Estimates for ideal, clean interfaces

Within ML-predicted r²SCAN+rVV10, the hexagonal aluminum diboride (10-11)/orthorhombic calcium metaborate (001) interface (remark: this method failed a lab check: work of separation) is found to have a work of separation of 0.77 J/m².
Within ML-predicted r²SCAN+rVV10, Pmmn TaNi3(100) on Fddd RuAl2(111) (remark: this method failed a lab check: work of separation) is found to have a work of separation of 3.68 J/m².
the cubic FeNi3(100)/hexagonal palladium monotelluride (10-10) interface was studied in ML-predicted r²SCAN+rVV10, where its work of separation equals 2.33 J/m².
Fm-3m SrCl2(110) on P3121 GeO2(10-11) was studied in ML-predicted r²SCAN+rVV10, where its work of separation equals 1.02 J/m².
Within ML-predicted r²SCAN+rVV10, the hexagonal Ta5N6(0001)/hexagonal AlTi4N3(0001) interface is found to have a work of separation of 2.85 J/m².
the orthorhombic bismuth metasilicate (100)/cubic sodium oxide (110) interface was studied in ML-predicted r²SCAN+rVV10, where its work of separation equals 1.68 J/m².
Within ML-predicted r²SCAN+rVV10, the orthorhombic TlAgTe(100)/orthorhombic BaCu4S3(010) interface is found to have a work of separation of 0.56 J/m².
Within ML-predicted r²SCAN+rVV10, the orthorhombic silver selenate (011)/cubic indium arsenide (110) interface is found to have a work of separation of 0.93 J/m².
the cubic ruthenium aluminide (111)/cubic VTc(100) interface was studied in ML-predicted r²SCAN+rVV10, where its work of separation equals 5.87 J/m².
the hexagonal cobalt(10-10)/cubic ThRh3(110) interface was studied in ML-predicted r²SCAN+rVV10, where its work of separation equals 4.44 J/m².
the cubic silicon(110)/cubic lithium bromide (110) interface was studied in ML-predicted r²SCAN+rVV10, where its work of separation equals 0.57 J/m².
the cubic scandium arsenide (100)/tetragonal CZTS(100) interface was studied in ML-predicted r²SCAN+rVV10 (remark: this method failed a lab check: work of separation), where its work of separation equals 0.73 J/m².
Within ML-predicted r²SCAN+rVV10, Fm-3m YH2(111) on Pn-3m SiC2N4(111) (remark: this method failed a lab check: work of separation) is found to have a work of separation of 1.2 J/m².
Within ML-predicted r²SCAN+rVV10, the cubic NbIr3(100)/hexagonal ThIr5(0001) interface is found to have a work of separation of 6.02 J/m².
Within ML-predicted r²SCAN+rVV10, the hexagonal Ti2GaN(0001)/monoclinic zirconium tritelluride (001) interface is found to have a work of separation of 2.36 J/m².
Within ML-predicted r²SCAN+rVV10, the hexagonal Nb5N6(10-10)/tetragonal CZTS(100) interface (remark: this method failed a lab check: work of separation) is found to have a work of separation of 2.12 J/m².
Within ML-predicted r²SCAN+rVV10, the cubic aluminum(110)/cubic manganese selenide (100) interface (remark: this method failed a lab check: work of separation) is found to have a work of separation of 0.89 J/m².
the cubic aluminum antimonide (110)/monoclinic dicopper tin trisulfide (010) interface was studied in ML-predicted r²SCAN+rVV10, where its work of separation equals 1 J/m².
the tetragonal tungsten disilicide (001)/orthorhombic AuSn4(001) interface was studied in ML-predicted r²SCAN+rVV10, where its work of separation equals 1.54 J/m².
P63/mmc Zr(10-11) on C2/m Pt3Si(11-1) was studied in ML-predicted r²SCAN+rVV10, where its work of separation equals 4.94 J/m².
Within ML-predicted r²SCAN+rVV10, the cubic niobium-tin(111)/orthorhombic lead chloride (001) interface (remark: this method failed a lab check: work of separation) is found to have a work of separation of 1.4 J/m².
the cubic ScPt3(111)/rhombohedral SnSb2Te4(0001) interface was studied in ML-predicted r²SCAN+rVV10 (remark: this method failed a lab check: work of separation), where its work of separation equals 1.5 J/m².
Within ML-predicted r²SCAN+rVV10, Cd(0001) on K-ended KMgF3(001) (cubic perovskite structure) (remark: this method failed a lab check: a work of adhesion's change between two substrates) is found to have a work of separation of 0.25 J/m².
Within ML-predicted r²SCAN+rVV10, the hexagonal BaAg5(11-21)/rhombohedral antimony(01-15) interface is found to have a work of separation of 1.21 J/m².